Machine-learning estimates, not calculations

According to ML-HSE06, Ti on Al's site next to interstitial C in rhombohedral LaAlO3 in R-3c has a binding energy (positive if they attract) (Fermi level at the conduction band's bottom) of 0.65 eV.

At the ML-HSE06 level, a nearest-neighbor pair of a H interstitial and Cu at an Al site in sapphire (Al2O3) shows a binding energy of the +2 complex of 0.23 eV.

At the surrogate HSE06 level, As on O's site next to Se on O's site in orthorhombic Si2N2O shows a binding energy evaluated at the conduction band's bottom of -0.4 eV.

At the ML-HSE06 level, the 1NN complex of the Li-on-Hf substitution with a single C atom replacing O in monoclinic HfO2 shows a binding energy for all-neutral constituents of 8.03 eV.

At the surrogate HSE06 level, a Sn atom occupying a Si lattice site adjacent to a vanadium atom occupying a C lattice site in 4H-SiC shows a binding energy (positive if they attract) (Fermi level at the conduction band's bottom) of 0.31 eV.

At the ML-HSE06 level, the nearest-neighbour configuration of Ga on the Si sublattice and the Y-on-Si substitution in alpha-quartz SiO2 shows a fixed-charge binding energy (q = -2) of -1.15 eV.

At the surrogate HSE06 level, the nearest-neighbour configuration of La occupying one Ga site and a single N atom replacing O in crystalline InGaZnO4, with Ga and Zn ordered in rows shows a binding energy (positive if they attract) (La_Ga(0) + N_O(-1) → La_Ga–N_O(-1)) of -0.17 eV.

According to ML-predicted HSE06, the vanadium interstitial complexed with a Mn-for-Al substitution in aluminum nitride (AlN) has a binding energy (positive if they attract) (Mn_Al(-1) + vanadium_i(+2) → Mn_Al–vanadium_i(+1)) of 1.99 eV.

At the ML-HSE06 level, Sc on Ga's site next to Te on N's site in wurtzite GaN in P63mc shows an equilibrium binding energy at the valence band's top of 0.23 eV.

According to ML-HSE06, the S_C-Be_i pair in diamond (C) has an association energy for S_C(+1) + Be_i(+1) → S_C–Be_i(+2) of 0.03 eV.

At the ML-predicted HSE06 level, a complex of cadmium at a gallium site and tin in place of one gallium atom in β-Ga2O3 in C2/m shows a Fermi-level-dependent binding energy at mid-gap of 0.45 eV.

At the ML-estimated HSE06 level, magnesium substituting for tin beside substitutional indium on the tin sublattice in rutile SnO2 shows a binding energy of the complex formed via In_Sn(0) + Mg_Sn(0) → In_Sn–Mg_Sn(0) of 1.04 eV.